Learned estimates of DFT results for real and hypothetical materials (not first-principles results)

Crystal	Theory	Remark	Result
melt-quenched amorphous Si0.06As0.46Se0.31S0.17	ML-r2SCAN+D3	a learned potential made the glass	estimated bandgap without tail states 1.76 eV
melt-quenched amorphous aluminum germanium oxynitride (Ge/(Al+Ge) = 0.42, N/(N+O) = 0.34)	ML-DFT (r2SCAN)	a learned potential made the glass	estimated Eg including tail states 2.88 eV
melt-quenched amorphous La0.63Si0.24Al0.08Mg0.05O1.595	ML-DFT (r2SCAN)	a learned potential made the glass	estimated Eg including tail states 4.25 eV
melt-quenched amorphous tantalum silicon titanium oxynitride (Si/(Ta+Si+Ti) = 0.39, Ti/(Ta+Si+Ti) = 0.07, N/(N+O) = 0.27)	ML-DFT (r2SCAN)	a learned potential made the glass	estimated Eg including tail states 2.41 eV
melt-quenched amorphous gallium aluminum oxynitride (Al/(Ga+Al) = 0.45, N/(N+O) = 0.1)	ML-DFT (r2SCAN)	a learned potential made the glass	estimated Eg including tail states 2.99 eV
melt-quenched amorphous aluminum silicon oxynitride (Si/(Al+Si) = 0.37, N/(N+O) = 0.39)	ML-hybrid DFT (HSE06)	a learned potential made the glass	estimated Eg including tail states 4.18 eV
melt-quenched amorphous La0.64Si0.22Al0.14O1.61	ML-DFT (r2SCAN)	a learned potential made the glass	estimated Eg including tail states 4.25 eV
melt-quenched amorphous Ge0.24Si0.05Se0.71	ML-hybrid DFT (HSE06)	a learned potential made the glass	estimated bandgap without tail states 2.40 eV